Ta$_{0.7}$Ge$_{0.26}$Sc$_{0.04}$O$_{1.239}$N$_{0.728}$ glass was studied in ML-HSE06 (remark: a learned potential made the glass), where its estimated band gap E$_{g}$ including band-tail states equals 3.23 eV.